Approximate values: calculated results with some random noise added.

Within approximate HSE06, the migration barrier in all three dimensions for Cl migration by the interstitial mechanism in ZnSe (F-43m, zinc-blende, charge -1) comes to 0.83 eV.
Density functional theory with approximate r²SCAN puts the migration barrier in all three dimensions for He migration by the interstitial mechanism in AlAs (F-43m, zinc-blende, charge 0) at 0.6 eV.
Our approximate r²SCAN estimate of the 2D migration barrier in the (1 1 1) plane for C hopping between interstitial positions in CaF2 (Fm-3m, fluorite-type, q = -2, unpaired electrons: 2) (remark: In r2SCAN a form with the displaced host atom further from the guest, or the host further rearranged, lies up to 0.3 eV below the lowest compact form) is 0.80 eV.
As for In hopping between interstitial positions in HfO2 (P21/c, monoclinic, q = +3), the 2D migration barrier in the (-1 0 2) plane with approximate HSE06 comes out at about 1.8 eV.
